Al₇Sc₃Si₂ (R3̄m)
functional: ML-DFT-r2SCAN
unscreened plasma frequency: 4.00 eV

film of Bi₃Pt on Al₂O₃, with 2 O/nm² at the interface
functional: ML-DFT-r2SCAN
remark: a learned potential made the glass
unrelaxed work of separation: 1.09 J/m^2

Sc₆TaTe₄V (I4₁/amd)
functional: ML-r²SCAN+rVV10
bulk modulus B: 74 GPa

Ge₄N₄Ta (I4/m), neutral missing N atom (v_N), N-rich conditions
functional: ML-DFT-r2SCAN
formation energy: 1.64 eV

Fm-3m HfB12(111) on Fm-3m HfO2(111)
functional: ML-r²SCAN+rVV10
remark: this method failed a lab check
work of separation: 1.90 J/m^2

Ni₂In contact to 3C-SiC(100)
functional: ML-DFT-r2SCAN
interfacial energy: 0.94 J/m^2

C₄H₆F₄O₂ (P2/m)
functional: ML-r²SCAN+rVV10
hole mass: 7.4 m_e

Pr5Hf4Mg2Sc2Ga3 (Pmma)
functional: ML-DFT-r2SCAN
remark: 4f levels left out
predicted bandgap energy: 0.00 eV